Machine-learning estimates, not calculations

orthorhombic MgSiN2 (010) deposited on rhombohedral MgTiO3 (01-12) | estimated r²SCAN+rVV10 | W_sep: 3.29 J/m^2
C2/c Pd5B2(100) on Cmcm ScGe(001) | estimated r²SCAN+rVV10 | W_sep: 3.15 J/m^2
tetragonal InGaAs2 (100) [zincblende (110)] deposited on orthorhombic FeP2 (101) | estimated r²SCAN+rVV10 | W_sep: 1.31 J/m^2
R-3m CaCN2(01-12) on R-3c LaAlO3(10-14) | estimated r²SCAN+rVV10 | W_sep: 1.07 J/m^2